Learned estimates of DFT results for materials that may not exist (not calculations).

Calculations on trigonal AgZnRuF6 (P-31c, trigonal) with ML-DFT-r2SCAN yield a hole mass of 11.5 m_e.
With ML-DFT-r2SCAN, we obtain for a Sc3Ti/SiO2 gate stack (remark: a learned potential made the glass; this method failed a lab check) an effective work function of 3.34 eV.
Calculations on Ag vacancy in C6H6AgNO3Cr (P21/c) with ML-r²SCAN+rVV10 with HSE06 band edges (remark: further charges may be stable) yield a transition level above valence band (0/-1) of 1.39 eV.
With ML-DFT-r2SCAN, we obtain for cubic RbEuIrH6 (F-43m, cubic) a mean electron mass of 0.72 electron masses.
With ML-r²SCAN+rVV10, we obtain for cubic CoScTe (F-43m, cubic) a mean lattice thermal conductivity with one isotope of each element at 300 K by the Boltzmann equation in r2SCAN of 18.3 W/(m K).
Calculations on CuPd (110) on top of MoSi2 (101) with ML-r²SCAN+rVV10 (remark: this method failed a lab check) yield a work of separation of 3.79 J/m².
Calculations on tetragonal LaHf2ScO4 (P4/m, tetragonal) with ML-DFT-r2SCAN yield an energy of formation of -2.97 eV per atom.
With ML-DFT-r2SCAN, we obtain for orthorhombic Na2TiAs2 (Ibam, orthorhombic) an estimated band gap of 0.50 eV.